Neural-network predictions for real and hypothetical materials

Formula & Space group & Theory & Remark & Estimated energy gap [eV] \\
\hline
Sc$_7$Co$_7$SiO$_{23}$ & Pbcm & ML-HSE06 with spin-orbit coupling & - & 3.46 \\
Ra$_2$Sr$_2$CaTi$_5$O$_{15}$ & Pm & ML-DD-r²SCANH with spin-orbit coupling & - & 4.08 \\
GeCl$_2$ & P$\bar{3}$m1 & ML-HSE06+D3 & - & 3.30 \\
C$_{16}$H$_{16}$N$_4$O$_6$S$_2$ & P$\bar{1}$ & ML-HSE & - & 3.41 \\
K$_2$LuWO$_4$(PO$_4$) & P$\bar{1}$ & ML-HSE & - & 6.08 \\
In$_2$Te$_5$ & I4/m & ML-GW (G0W0@r²SCAN) & - & 1.70 \\
MgMnB$_2$O$_5$ & P$\bar{1}$ & ML-HSE & - & 5.05 \\
PdCuGaAlTe$_4$ & I$\bar{4}$ & ML-QSGW & - & 0.65 \\
ScPd$_2$Bi & Fm$\bar{3}$m & ML-HSE & - & 0.00 \\
Na$_6$Ca$_3$Cd$_3$Co$_2$At$_{22}$ & Imma & ML-HSE & - & 2.39 \\
CsLiPaBr6 & P-31c & ML-HSE & - & 3.39 \\
NaLiSc2V2In4Te12 & P-1 & ML-HSE & - & 0.95 \\
Tm$_{11}$Hf$_{15}$S$_{14}$O$_{12}$ & C2/c & ML-HSE & 4f levels left out & 0.00 \\
LiInAlSi$_2$Sb$_5$ & P2$_1$ & ML-HSE & - & 1.22 \\
C12H12Br2CdN2S2 & P21/m & ML-HSE & - & 3.78 \\
Rb$_2$In$_6$GaAs$_3$Se$_7$ & P$\bar{1}$ & ML-DD-r²SCANH with spin-orbit coupling & - & 1.99 \\
C7H9Br4NTi & Aea2 & ML-HSE & - & 3.33 \\
Co5Ni4Rh & P1 & ML-HSE & - & 0.00 \\
Ca$_3$IrIn$_3$ & Pnma & ML-HSE & - & 0.00 \\
BaSrCuGaO$_3$Se & P4/nmm & ML-HSE06+D3 & - & 1.73 \\
ReAsSi & Pmn2$_1$ & ML-HSE06 with spin-orbit coupling & - & 0.24 \\
K$_3$Hg$_2$Cl$_2$F$_5$ & I4/mmm & ML-HSE & - & 3.03 \\
Mg$_2$PbSiP$_4$ & P$\bar{4}$ & ML-HSE06 with spin-orbit coupling & - & 1.51 \\
Al$_3$SiAg$_2$Ge$_3$S$_6$ & P2/c & ML-G0W0 with spin-orbit coupling & - & 1.10 \\
C$_{10}$H$_{14}$CdN$_4$O$_4$ & P$\bar{1}$ & ML-HSE & - & 5.23 \\
C$_{13}$H$_8$ZnF$_3$N$_4$O$_3$S$_2$ & P$\bar{1}$ & ML-HSE & - & 3.22 \\
BiMnSbS$_4$ & P2$_1$ & ML-HSE & - & 1.97 \\
PdSe$_2$O$_7$ & C2 & ML-GW (G0W0@r²SCAN) & - & 3.06 \\
S$_2$H$_4$ & P2$_1$/c & ML-DD-RSH-CAM & - & 7.03 \\
K$_2$ZnZrSe$_4$ & Pmn2$_1$ & ML-G0W0 with spin-orbit coupling & - & 3.46 \\
Mn$_3$Cr$_9$S$_{16}$ & R3m & ML-HSE & - & 1.29 \\
ScPSe$_4$ & C2/m & ML-HSE & - & 1.51 \\